| compound | symmetry | theory | imaginary dielectric function ε_2 (interband only) at 3 eV |
|---|---|---|---|
| PdMg | P6/mmm | ML-DFT (r2SCAN) | 6.69 |
| CaMn₂Al₉ | P6/mmm | ML-DFT (r2SCAN) | 20.6 |
| Lu₃Zr₅Se₄S₂O₂ | C2/m | ML-DFT (r2SCAN) | 7.62 |
| Au₆Zr₅ | Immm | ML-DFT (r2SCAN) | 10.6 |
| Ca₂Mn₂C₂N | C2/m | ML-DFT (r2SCAN) | 8.5 |
| Sc₄PTe₃ | Pm-3m | ML-DFT (r2SCAN) | 7.71 |
| CaTe5As3 | Cmcm | ML-DFT (r2SCAN) | 13.3 |
| BiSb₄As₃ | Cmmm | ML-r2SCAN+rVV10 | 5.79 |
| SrScTi₄ | P6/mmm | ML-DFT (r2SCAN) | 12.3 |
| Nb₄SiC₂Zn | P-6m2 | ML-DFT (r2SCAN) | 16.7 |
| Mo₅Pd₃ | Pnnm | ML-DFT (r2SCAN) | 24.9 |
| Cs₅Zn₆Co₄Sn₃P₁₃ | P3m1 | ML-DFT (r2SCAN) | 9.2 |
| AlPd₆Au₂ | P4₂/mnm | ML-DFT (r2SCAN) | 10.6 |
| Sc₈PtAg₂ | C2/m | ML-DFT (r2SCAN) | 10.2 |
| NbZn₂In | P4/mmm | ML-DFT (r2SCAN) | 14.8 |
| LaV₂Ag₄As₅Ru₂ | P4/mmm | ML-DFT (r2SCAN) | 13.6 |
| Co₄Ge₃Al | P4/mmm | ML-DFT (r2SCAN) | 13.0 |
| Ca5Lu2Hf2Ga2Ag4Rh2 | P4/mmm | ML-DFT (r2SCAN) | 8.6 |
| Y₈Ti₄C₃NO₄ | P4/mmm | ML-DFT (r2SCAN) | 7.54 |
| Ca2Ni4MgAl3 | P-4m2 | ML-DFT (r2SCAN) | 7.9 |
| Th₇AlGa₁₄Si₆ | P2/m | ML-DFT (r2SCAN) | 17.7 |
| Co₄Sn | I4/m | ML-DFT (r2SCAN) | 11.3 |
| Ca2PdAl7 | P-4m2 | ML-DFT (r2SCAN) | 17.1 |
| Sr₂Pt₂Sc | C2/c | ML-DFT (r2SCAN) | 7.17 |
| Sc₂CuZrRh₄ | R-3m | ML-DFT (r2SCAN) | 14.2 |
| ZnIr₂Pd | R-3m | ML-DFT (r2SCAN) | 13.8 |
| Sb2HfAu | P4/mmm | ML-DFT (r2SCAN) | 16.0 |
| Co₄Au₃ | I4/mmm | ML-DFT (r2SCAN) | 10.7 |
| Sc₄ZrAl₅ | P4/mmm | ML-DFT (r2SCAN) | 14.4 |
| Y₂Au₃Al₆ | P-62m | ML-DFT (r2SCAN) | 17.6 |
| PaNi₃Bi₁₆ | Cmm2 | ML-r2SCAN+rVV10 | 16.9 |
| CrMn₂Ni | P-6m2 | ML-DFT (r2SCAN) | 20.1 |